Calculated results with some random noise added

monoclinic HfO2, single Ti atom replacing Hf and the Al-on-Hf substitution on neighbouring sites / approximate HSE06 / binding energy (positive if they attract) (Al_Hf(-1) + Ti_Hf(-1) → Al_Hf–Ti_Hf(-2)): -0.24 eV
4H-SiC, complex of a silicon atom occupying a carbon site and a vacant carbon site / approximate HSE06 (remark: Si_C–v_C can rearrange into a lower defect) / thermodynamic charge transition level (+1/0) from the valence band: 1.69 eV